Estimates, from a fitted model

ML-estimated lattice constant a [Å]:
ZnLa2CaO5 [I4/mcm, #140] | 6.67
TlBF6 [P41212, #92] | 5.899
GdNi4.1Cu0.9 [P6/mmm, #191] | 4.888
Pd5Ga2Ba [I4/mmm, #139] | 5.790
PCo5In2 [I4/mcm] | 6.275
SrKAs [P-62m, #189] | 8.11
RbDyPd2 [R-3m] | 4.676
DyNaTe2 [R-3m, #166] | 4.409
H10ClN3 [P-6m2, #187] | 6.64
GaGdSi [I41md, #109] | 4.134
Ni2Ca3As18 [Fd-3m, #227] | 9.96
Bi3O8Re [P213] | 8.71
NbEu3Sb5 [P63/mcm, #193] | 9.75
Ba2.97Sr0.03MgNb2O9 [P-3m1, #164] | 5.706
Cu3KSr3B3O9F4 [R3m, #160] | 6.90
Os0.38Ru0.62 [P63/mmc, #194] | 2.756
Ti3Si5 [P4/mmm, #123] | 3.872
V0.81Al0.19 [Im-3m, #229] | 3.819
Li2SrGeO4 [I-42m, #121] | 5.499
MnGaTb3Se7 [P63, #173] | 9.99
Co2YbO2 [I4/mmm, #139] | 3.714
AlRhMg [P-62m, #189] | 6.58
AgScHo4Ba4O4 [I4/mmm, #139] | 6.49
Os2LiSr3O9 [P63/mmc, #194] | 5.545